ML estimates:

[ML-r2SCAN with HSE06's shift] amorphous Si51S7Te42 (remark: a learned potential made the glass; this method failed a lab check): predicted optical band gap E_g from the Tauc plot = 1.2 eV
[an ML model of the study of a defect (r2SCAN, against HSE06's band edges)] barium bismuth oxide (BaBi2O6) in P-31m, hydrogen at an interstitial site (remark: further charges may be stable): defect formation energy for a midgap Fermi level, minimized over the allowed atomic chemical potentials = -0.4 eV